cubic C(111) with a cubic ZnSe(100) overlayer by ML-r2SCAN+rVV10 with HSE06 band edges => VBO (ZnSe − C) 0.55 eV
SiO$_2$(001) (I$\bar{4}$2d) with a cubic BaSnO$_3$(100) overlayer by ML-r2SCAN+rVV10 with HSE06 band edges => VBO (BaSnO$_3$ − SiO$_2$) 1.94 eV
cubic BeSe(110) with a tetragonal CuGaS$_2$(110) overlayer by ML-r2SCAN+rVV10 with HSE06 band edges => VBO (CuGaS$_2$ − BeSe) 0.30 eV
orthorhombic BaMgF$_4$(010) with a cubic Ge(100) overlayer by ML-r2SCAN+rVV10 with HSE06 band edges => VBO (Ge − BaMgF$_4$) 6.34 eV